Estimated by a model fitted to DFT

ML-estimated r²SCAN+rVV10 gives Pnma La2TiO5(100) on P-4m2 Ga2AsP(100) [zincblende (110)] a separation work of 1.66 J/m². ML-estimated r²SCAN+rVV10 predicts that Pnma YF3(010) on Pm-3m Mg3NF3(100) has a separation work of 0.59 J/m². ML-estimated r²SCAN+rVV10 predicts that orthorhombic HfSi(001) on top of fcc Al(100) has a separation work of 2.23 J/m². ML-estimated r²SCAN+rVV10 predicts that L21 Co₂FeAl(111) on top of cubic HfW₂(111) has a separation work of 4.79 J/m².